Properties predicted by machine learning (not calculations):

ML-r²SCAN with hybrid band edges predicts that a SiGe3 channel with an a-AlO1.29N0.14 dielectric (remark: a learned potential made the glass; this method failed a lab check) has a conduction band offset of Al1O1.29N0.14 with respect to SiGe3 of 2.20 eV.

ML-r²SCAN with hybrid band edges predicts that a GaN channel with an a-N0.9Lu0.1O2.4 dielectric (remark: a learned potential made the glass; this method failed a lab check) has a conduction band offset of N0.9Lu0.1O2.4 with respect to GaN of 2.64 eV.

ML-r²SCAN with hybrid band edges predicts that amorphous Ga0.9P0.1O1.6 on Ge (remark: a learned potential made the glass; this method failed a lab check) has a conduction band offset of Ga0.9P0.1O1.6 with respect to Ge of 0.73 eV.

ML-r²SCAN with hybrid band edges predicts that a 1L MoTe2 channel with an a-Sm0.6Ga0.4O1.5 dielectric (remark: a learned potential made the glass; this method failed a lab check; 4f levels left out) has a conduction band offset of Sm0.6Ga0.4O1.5 with respect to MoTe2 of 1.96 eV.

ML-r²SCAN with hybrid band edges predicts that a 4H-SiC channel with an a-Ge2Ta2O7 dielectric (remark: a learned potential made the glass; this method failed a lab check) has a conduction band offset of Ge2Ta2O7 with respect to 4H-SiC of 0.54 eV.

ML-r²SCAN with hybrid band edges predicts that a GaN channel with an a-Si0.6Ga0.4Se1.31N0.33 dielectric (remark: a learned potential made the glass; this method failed a lab check) has a conduction band offset of Si0.6Ga0.4Se1.31N0.33 with respect to GaN of 1.52 eV.

ML-r²SCAN with hybrid band edges gives a GaN channel with an a-Hf0.9Si0.1O1.45N0.36 dielectric (remark: a learned potential made the glass; this method failed a lab check) a conduction band offset of Hf0.9Si0.1O1.45N0.36 with respect to GaN of 1.54 eV.

ML-r²SCAN with hybrid band edges predicts that amorphous Ho0.8Sm0.2O1.09N0.27 on GaN (remark: a learned potential made the glass; this method failed a lab check; 4f levels left out) has a conduction band offset of Ho0.8Sm0.2O1.09N0.27 with respect to GaN of 1.02 eV.

ML-r²SCAN with hybrid band edges gives amorphous Si0.7P0.3O2.15 on 4H-SiC (remark: a learned potential made the glass; this method failed a lab check) a conduction band offset of Si0.7P0.3O2.15 with respect to 4H-SiC of 3.78 eV.

ML-r²SCAN with hybrid band edges predicts that amorphous Y2O3 on 4H-SiC (remark: a learned potential made the glass; this method failed a lab check) has a conduction band offset of Y2O3 with respect to 4H-SiC of -0.21 eV.

ML-r²SCAN with hybrid band edges gives a GaN channel with an a-BPrO3 dielectric (remark: a learned potential made the glass; this method failed a lab check; 4f levels left out) a conduction band offset of BPrO3 with respect to GaN of 2.53 eV.

ML-r²SCAN with hybrid band edges predicts that amorphous Si0.8B0.2O1.63N0.18 on 4H-SiC (remark: a learned potential made the glass; this method failed a lab check) has a conduction band offset of Si0.8B0.2O1.63N0.18 with respect to 4H-SiC of 3.15 eV.

ML-r²SCAN with hybrid band edges gives a 4H-SiC channel with an a-In0.7Ta0.3O1.54N0.17 dielectric (remark: a learned potential made the glass; this method failed a lab check) a conduction band offset of In0.7Ta0.3O1.54N0.17 with respect to 4H-SiC of -1.50 eV.

ML-r²SCAN with hybrid band edges gives a GaN channel with an a-Pr0.7Hf0.3O1.41N0.16 dielectric (remark: a learned potential made the glass; this method failed a lab check; 4f levels left out) a conduction band offset of Pr0.7Hf0.3O1.41N0.16 with respect to GaN of 1.49 eV.

ML-r²SCAN with hybrid band edges predicts that amorphous Sc0.6Ti0.4O1.03N0.44 on Si (remark: a learned potential made the glass; this method failed a lab check) has a conduction band offset of Sc0.6Ti0.4O1.03N0.44 with respect to Si of 0.43 eV.

ML-r²SCAN with hybrid band edges gives an InAlAs2 channel with an a-La0.8Hf0.2O1.6 dielectric (remark: a learned potential made the glass; this method failed a lab check) a conduction band offset of La0.8Hf0.2O1.6 with respect to InAlAs2 of 1.92 eV.

ML-r²SCAN with hybrid band edges predicts that a GaN channel with an a-Sc0.9Ho0.1O0.91N0.39 dielectric (remark: a learned potential made the glass; this method failed a lab check; 4f levels left out) has a conduction band offset of Sc0.9Ho0.1O0.91N0.39 with respect to GaN of 1.05 eV.

ML-r²SCAN with hybrid band edges gives a GaSb channel with an a-MgTiO3 dielectric (remark: a learned potential made the glass; this method failed a lab check) a conduction band offset of MgTiO3 with respect to GaSb of 1.41 eV.

ML-r²SCAN with hybrid band edges predicts that amorphous Hf0.8Nd0.2O1.9 on 4H-SiC (remark: a learned potential made the glass; this method failed a lab check; 4f levels left out) has a conduction band offset of Hf0.8Nd0.2O1.9 with respect to 4H-SiC of 0.72 eV.

ML-r²SCAN with hybrid band edges predicts that amorphous Sc0.9Si0.1O1.55 on GaN (remark: a learned potential made the glass; this method failed a lab check) has a conduction band offset of Sc0.9Si0.1O1.55 with respect to GaN of 2.02 eV.

ML-r²SCAN with hybrid band edges predicts that amorphous Ti0.7Nb0.3O2.15 on InP (remark: a learned potential made the glass; this method failed a lab check) has a conduction band offset of Ti0.7Nb0.3O2.15 with respect to InP of 1.26 eV.

ML-r²SCAN with hybrid band edges predicts that a 4H-SiC channel with an a-Si0.5Y0.5O1.5N0.17 dielectric (remark: a learned potential made the glass; this method failed a lab check) has a conduction band offset of Si0.5Y0.5O1.5N0.17 with respect to 4H-SiC of 1.51 eV.

ML-r²SCAN with hybrid band edges predicts that a Si channel with an a-Si0.5Y0.5O1.5N0.17 dielectric (remark: a learned potential made the glass; this method failed a lab check) has a conduction band offset of Si0.5Y0.5O1.5N0.17 with respect to Si of 2.06 eV.

ML-r²SCAN with hybrid band edges gives a 4H-SiC channel with an a-Ta0.7Y0.3O1.6N0.4 dielectric (remark: a learned potential made the glass; this method failed a lab check) a conduction band offset of Ta0.7Y0.3O1.6N0.4 with respect to 4H-SiC of -0.17 eV.

ML-r²SCAN with hybrid band edges gives an InGaSb2 channel with an a-Ta0.6Zn0.4O1.63N0.18 dielectric (remark: a learned potential made the glass; this method failed a lab check) a conduction band offset of Ta0.6Zn0.4O1.63N0.18 with respect to InGaSb2 of 2.20 eV.

ML-r²SCAN with hybrid band edges gives a Ge7Sn channel with an a-Lu2O3 dielectric (remark: a learned potential made the glass; this method failed a lab check) a conduction band offset of Lu2O3 with respect to Ge7Sn of 3.01 eV.

ML-r²SCAN with hybrid band edges predicts that a 4H-SiC channel with an a-Sr0.6Be0.4O dielectric (remark: a learned potential made the glass; this method failed a lab check) has a conduction band offset of Sr0.6Be0.4O1 with respect to 4H-SiC of 0.00 eV.

ML-r²SCAN with hybrid band edges predicts that a 1L MoS2 channel with an a-AlO1.09N0.27 dielectric (remark: a learned potential made the glass; this method failed a lab check) has a conduction band offset of Al1O1.09N0.27 with respect to MoS2 of 2.02 eV.

ML-r²SCAN with hybrid band edges predicts that a 1L MoTe2 channel with an a-ScTaO4 dielectric (remark: a learned potential made the glass; this method failed a lab check) has a conduction band offset of ScTaO4 with respect to MoTe2 of 1.19 eV.

ML-r²SCAN with hybrid band edges predicts that a 4H-SiC channel with an a-Si0.6Al0.4O1.54N0.17 dielectric (remark: a learned potential made the glass; this method failed a lab check) has a conduction band offset of Si0.6Al0.4O1.54N0.17 with respect to 4H-SiC of 2.03 eV.

ML-r²SCAN with hybrid band edges gives a GaN channel with an a-Sc2O3 dielectric (remark: a learned potential made the glass; this method failed a lab check) a conduction band offset of Sc2O3 with respect to GaN of 1.66 eV.

ML-r²SCAN with hybrid band edges predicts that a Si channel with an a-Lu0.5Zn0.5O0.91N0.23 dielectric (remark: a learned potential made the glass; this method failed a lab check) has a conduction band offset of Lu0.5Zn0.5O0.91N0.23 with respect to Si of 0.40 eV.